Surrogate-model predictions

crystal; method; remark; result
Cu2CdSnS4(001) grown on LiF(100); ML-estimated r2SCAN+rVV10; -; work of separation per unit area 0.3 J m⁻²
LaCd(100) grown on Ti5Se4(100); ML-estimated r2SCAN+rVV10; -; work of separation per unit area 1.3 J m⁻²
Fm-3m Ag(100) on Pnma PtSi(100); ML-estimated r2SCAN+rVV10; -; work of separation per unit area 2.3 J m⁻²
Rh2S3(001) grown on Rb2O(110); ML-estimated r2SCAN+rVV10; -; work of separation per unit area 1.4 J m⁻²
Al(111) grown on Mo3Te4(10-11); ML-estimated r2SCAN+rVV10; -; work of separation per unit area 1 J m⁻²
IrGe4(0001) grown on Hf2Ge(112); ML-estimated r2SCAN+rVV10; -; work of separation per unit area 3.9 J m⁻²
Ti3Al(0001) grown on NbP(101); ML-estimated r2SCAN+rVV10; -; work of separation per unit area 4.2 J m⁻²
TiH2(101) grown on SiC2N4(111); ML-estimated r2SCAN+rVV10; this method failed a lab check: work of separation; work of separation per unit area 1.2 J m⁻²
ZrB2(10-11) grown on HoTe(100); ML-estimated r2SCAN+rVV10; -; work of separation per unit area 1.7 J m⁻²
TiSi2(010) [Fddd] grown on LaSeF(10-10); ML-estimated r2SCAN+rVV10; this method failed a lab check: work of separation; work of separation per unit area 0.9 J m⁻²
LaZn5(10-10) grown on Si(100); ML-estimated r2SCAN+rVV10; this method failed a lab check: work of separation; work of separation per unit area 2.3 J m⁻²
I41/a BaWO4(112) on R-3m RbSmO2(10-14); ML-estimated r2SCAN+rVV10; -; work of separation per unit area 0.7 J m⁻²
P42/mbc PdSe(001) on Pm-3m PbTiO3(110); ML-estimated r2SCAN+rVV10; -; work of separation per unit area 0.7 J m⁻²
Ca(001) on BeO(10−10) (wurtzite structure); ML-estimated r2SCAN+rVV10; this method failed a lab check: a work of adhesion's change between two substrates; interface separation energy 0.5 J m⁻²
Ho(10-10) grown on BiOF(001); ML-estimated r2SCAN+rVV10; this method failed a lab check: work of separation; work of separation per unit area 2.8 J m⁻²
Cr3C2(001) grown on MoN(10-10); ML-estimated r2SCAN+rVV10; -; work of separation per unit area 5.4 J m⁻²
Ni(111)/PbF2(110) stack; ML-estimated r2SCAN+rVV10; this method failed a lab check: a work of adhesion's change between two substrates; interface separation energy 0.7 J m⁻²
Ni(111)/B-terminated Mo2B(001) stack; ML-estimated r2SCAN+rVV10; this method has passed no lab check, and failed one on pairs that react; interface separation energy 4.7 J m⁻²
Ag(001)/TaN-terminated ε-TaN-structured TaN(11−21) stack; ML-estimated r2SCAN+rVV10; this method has passed no lab check, and failed one on pairs that react; interface separation energy 2 J m⁻²
Hf(0001)/LaAlO3(11−20) stack; ML-estimated r2SCAN+rVV10; this method failed a lab check: a work of adhesion's change between two substrates; interface separation energy 2.3 J m⁻²
HfMo2(110) grown on ScB12(100); ML-estimated r2SCAN+rVV10; -; work of separation per unit area 5.4 J m⁻²
Ru4Si3(001) grown on FeAs2(010); ML-estimated r2SCAN+rVV10; this method failed a lab check: work of separation; work of separation per unit area 2.7 J m⁻²
CrO2(100) grown on BaO(100); ML-estimated r2SCAN+rVV10; this method failed a lab check: work of separation; work of separation per unit area 1 J m⁻²
Fm-3m HfB12(100) on Fm-3m SrO(100); ML-estimated r2SCAN+rVV10; this method failed a lab check: work of separation; work of separation per unit area 2.2 J m⁻²